Surrogate-model predictions.

ML-DFT (r2SCAN) run on CNZr2 [P4/mmm, tetragonal] finished: imaginary part of the interband dielectric function at 0.75 eV = 10.1
ML-DFT (r2SCAN) run on AgCuInSc [F-43m, cubic] finished: imaginary part of the interband dielectric function at 0.75 eV = 15.8
ML-DFT (r2SCAN) run on B2Ti3 [P4/mbm, tetragonal] finished: imaginary part of the interband dielectric function at 0.75 eV = 39.8
ML-DFT (r2SCAN) run on As4HfSc2Zr [P2/m, monoclinic] finished: imaginary part of the interband dielectric function at 0.75 eV = 9.5
ML-DFT (r2SCAN) run on Mg6RhAu5 [Cmmm] finished: imaginary part of the interband dielectric function at 0.75 eV = 45.4
ML-r2SCAN+rVV10 run on Sb3Se2S2 [C2/m] finished: imaginary part of the interband dielectric function at 0.75 eV = 12.7
ML-DFT (r2SCAN) run on Cu6GaSn [P4/mmm] finished: imaginary part of the interband dielectric function at 0.75 eV = 23.0
ML-DFT (r2SCAN) run on Cu2GaHfPdV3 [P2/m, monoclinic] finished: imaginary part of the interband dielectric function at 0.75 eV = 47.6
ML-DFT (r2SCAN) run on O13Sn2Zr6 [C2/m, monoclinic] finished: imaginary part of the interband dielectric function at 0.75 eV = 2.45
ML-DFT (r2SCAN) run on Ag8As2Sb [Immm, orthorhombic] finished: imaginary part of the interband dielectric function at 0.75 eV = 38.2
ML-DFT (r2SCAN) run on AsNi2Te [P-6m2, hexagonal] finished: imaginary part of the interband dielectric function at 0.75 eV = 58
ML-DFT (r2SCAN) run on Sc4TlB6Cl [Pm] finished: imaginary part of the interband dielectric function at 0.75 eV = 22.2
ML-DFT (r2SCAN) run on MoPt4Ta3 [Pmmm, orthorhombic] finished: imaginary part of the interband dielectric function at 0.75 eV = 40.0
ML-DFT (r2SCAN) run on Ca2Al3ZnPd2Pt2 [R-3m] finished: imaginary part of the interband dielectric function at 0.75 eV = 50.0
ML-DFT (r2SCAN) run on HfSb2V3 [Ibam, orthorhombic] finished: imaginary part of the interband dielectric function at 0.75 eV = 33.2
ML-DFT (r2SCAN) run on Al2Pt9Zn [P4/mmm, tetragonal] finished: imaginary part of the interband dielectric function at 0.75 eV = 28.8